Estimates for ideal, clean interfaces

[estimated r2SCAN+rVV10] P4/mmm TaRu(110) on I4/mcm W2B(101): W_sep = 5.65 J m-2
[estimated r2SCAN+rVV10] Fd-3m LaRu2(111) on Cmc21 Si2N2O(110) (remark: this method failed a lab check: work of separation): W_sep = 2.72 J m-2
[estimated r2SCAN+rVV10] NdCd(111) on a Hf2Ge(112) substrate: W_sep = 2.93 J m-2
[estimated r2SCAN+rVV10] Fm-3m ZrC(100) on P63/mmc La(0001): W_sep = 2.22 J m-2
[estimated r2SCAN+rVV10] P4/nmm AgLaOS(001) on P63/mmc Al5C3N(0001): W_sep = 1.33 J m-2
[estimated r2SCAN+rVV10] Ni(001) bonded to Ti2N(110) (anti-rutile type) (remark: this method has passed no lab check, and failed one on pairs that react): W_sep = 4.22 J m-2
[estimated r2SCAN+rVV10] Hf5Al3N(10-10) on a Hf5Si3(10-10) substrate: W_sep = 4.44 J m-2
[estimated r2SCAN+rVV10] PtS(101) on a Ba2MgWO6(100) substrate: W_sep = 0.9 J m-2
[estimated r2SCAN+rVV10] P63/mmc Ti(0001) on P3121 AlPO4(0001) (remark: this method failed a lab check: work of separation): W_sep = 2.44 J m-2
[estimated r2SCAN+rVV10] Zr5Si3(10-10) on a TiSi2(010) (Cmcm) substrate: W_sep = 3.95 J m-2
[estimated r2SCAN+rVV10] Ti6O(10-10) on an InTe(100) substrate: W_sep = 2.41 J m-2
[estimated r2SCAN+rVV10] NiAl(111) on a Lu2Sn2O7(110) substrate (remark: this method failed a lab check: work of separation): W_sep = 2.12 J m-2